Estimates, from a fitted model

# ML-estimated mean atomic volume [Å³ per atom]; ML-estimated highest optical mode frequency [cm⁻¹]; ML-estimated formation enthalpy [eV/atom]
Dy<sub>2</sub>FeAu<sub>4</sub>Ge<sub>2</sub> (space group No. 139) is 18.58, 212, -0.57
C<sub>2</sub>Se<sub>2</sub>ON<sub>2</sub> is 18.57, 2313, 0.24
VSb3O9 is 11.68, 887, -1.75
Mn3NiC is 11.27, 640, -0.11
Rb<sub>2</sub>Pt<sub>3</sub>Cl<sub>12</sub>O is 25.9, 546, -0.98
Rb3VMo3H4O15 is 14.89, 1939, -1.92
BaNbS<sub>2</sub> is 23.2, 347, -1.59
Ni9Sb8F10O16 is 12.94, 706, -1.71
MnTl2Ge3O9 is 15.01, 881, -1.69
Mn<sub>2</sub>FeMo<sub>7</sub>Se<sub>3</sub>S<sub>15</sub> is 18.30, 459, -0.85
CeCoSb is 22.1, 229, -0.80
AlBPt<sub>3</sub> is 13.26, 614, -0.61
HoSbIr is 21.0, 196, -0.96
CaSbF5 is 15.19, 530, -3.15
Mo<sub>4</sub>Cu<sub>3</sub>P<sub>6</sub>Se<sub>24</sub> is 23.5, 513, -0.34
AsTeBr<sub>0.05</sub>I<sub>0.95</sub>O<sub>3</sub> (space group No. 129) is 20.3, 744, -0.99
Cd4Se6Cl6O13 is 18.13, 748, -1.05
Ba<sub>8</sub>Ge<sub>7</sub> is 33.4, 191, -0.65
Nd<sub>2</sub>Pt<sub>2</sub>Al (space group No. 15) is 21.8, 253, -1.08
Ba<sub>2</sub>AlCuS<sub>4</sub> is 24.6, 457, -1.76
BaDyF<sub>6</sub> is 14.55, 494, -3.98
Na<sub>2</sub>HgS<sub>2</sub> is 23.7, 331, -0.88
Rb<sub>2</sub>Ta<sub>4</sub>O<sub>11</sub> (space group No. 12) is 15.05, 973, -2.97
LiIr0.99Co0.01 is 13.33, 437, -0.24